Learned estimates of DFT results for known or invented materials

When Zn<sub>4</sub>TeSe<sub>2</sub>S in P-4m2 is calculated with ML-r2SCAN meta-GGA, the clamped-ion permittivity ε<sub>∞</sub> computed with the r2SCAN functional is 6.56.
When Sr and In on each other's sites in SrInN in P4/nmm (charge: 0) is calculated with ML-r2SCAN meta-GGA, the ΔE for site exchange of a nearby atom pair is 2.47 eV.
We ran ML-r2SCANh on ErSc<sub>2</sub>VSeS<sub>7</sub> in C2 and found that its optical permittivity ε<sub>opt</sub> is 7.53.
When Rb<sub>4</sub>Mg<sub>3</sub>Zn<sub>3</sub>S<sub>8</sub> in Pbca is calculated with ML-HSE06 hybrid DFT, the optical permittivity ε<sub>opt</sub> is 3.84.
When a (11-24)-oriented KBeSb surface in P6<sub>3</sub>/mmc is calculated with ML-r2SCAN+rVV10, the IP is 3.80 eV.
When BaGaSbO<sub>5</sub> in C2/c is calculated with ML-r2SCAN meta-GGA (remark: without LO-TO splitting), the ω<sub>max</sub>(Γ) is 793 cm^-1.
When glassy Sn<sub>0.39</sub>Ge<sub>0.27</sub>W<sub>0.21</sub>Zn<sub>0.13</sub>O<sub>2.08</sub> is calculated with ML-r2SCAN with HSE06's shift (remark: a learned potential made the glass; this method failed a lab check), the estimated Tauc gap energy E<sub>T</sub> is 3.72 eV.
We ran ML-r2SCAN meta-GGA on Ca<sub>3</sub>Al<sub>2</sub>In<sub>3</sub> in Immm and found that its bulk modulus B<sub>0</sub> is 44.6 GPa.
We ran ML-HSE06+SOC on the InAs/GaAs<sub>1−x</sub>Sb<sub>x</sub> (x = 0.75) heterojunction on InP(001) (remark: this method failed a lab check) and found that its conduction band offset (GaAs<sub>0.25</sub>Sb<sub>0.75</sub> relative to InAs) is 0.80 eV.
When MnNa<sub>2</sub>CrO<sub>6</sub> in P1 is calculated with ML-r2SCAN+U, the valence-band hole effective mass is 6.3 m_e.
We ran ML-HSE06 hybrid DFT on LaBiO<sub>4</sub>(OH)<sub>2</sub> in Fdd2 and found that its estimated bandgap energy is 2.71 eV.
We ran ML-HSE06+SOC on the CdSe/AlSb heterojunction on In<sub>0.5</sub>Ga<sub>0.5</sub>As(001) (remark: this method failed a lab check) and found that its conduction band offset (AlSb relative to CdSe) is 1.06 eV.
When Cu<sub>2</sub>GaRhO<sub>4</sub> in P2<sub>1</sub> is calculated with ML-r2SCAN+U, the modulus of rigidity is 52 GPa.
When glassy Si<sub>0.73</sub>Al<sub>0.14</sub>B<sub>0.13</sub>O<sub>1.87</sub> is calculated with ML-r2SCAN meta-GGA (remark: a learned potential made the glass), the total dielectric constant (electronic + ionic) is 4.02.
We ran ML-r2SCAN+rVV10 on ZnReAt<sub>2</sub>Cl<sub>12</sub> in P4/m and found that its modulus of rigidity is 7.0 GPa.
We ran ML-r2SCAN+rVV10 on Tl(0001) on CeO2(110) (fluorite structure) (remark: this method failed a lab check) and found that its interfacial cleavage energy is 0.87 J m-2.
When TaH29C34Br2O7 in Pc is calculated with ML-r2SCAN+rVV10, the valence-band hole effective mass is 9.2 m_e.
When YAgSn2S4 in P2/m (temperature: 300) is calculated with ML-r2SCAN meta-GGA, the r2SCAN-BTE orientationally averaged lattice thermal conductivity at 300 K in the isotopically pure limit is 0.79 W/(m K).
When Sc2AlCr6Sn3O18 in P-3m1 is calculated with ML-HSE06 hybrid DFT, the optical permittivity ε<sub>opt</sub> is 4.59.
We ran ML-r2SCAN+rVV10 on a stack of two Zr<sub>2</sub>SiBiS<sub>2</sub> monolayers (remark: this method failed a lab check) and found that its reversible work of separation per unit interface area is 0.419 J m-2.
We ran ML-DD-RSH-CAM on Ce on Zn's site in Zn2TeSe in I-42d (remark: further charges may be stable) and found that its (0/-1) level relative to the valence band maximum is 2.73 eV.
We ran ML-r2SCAN meta-GGA on Sb<sub>3</sub>O<sub>3</sub>Se in R-3 and found that its bulk modulus B<sub>0</sub> is 25.1 GPa.
When Al and Ge on each other's sites in LaAlGe in I4<sub>1</sub>md (charge: 0) is calculated with ML-r2SCAN meta-GGA, the ΔE for site exchange of a nearby atom pair is 0.59 eV.
We ran ML-r2SCAN+rVV10 on P63/mmc Zr(10-11) on R-3m Cs2O(0001) (remark: this method failed a lab check) and found that its work of separation (WoS) is 0.36 J m-2.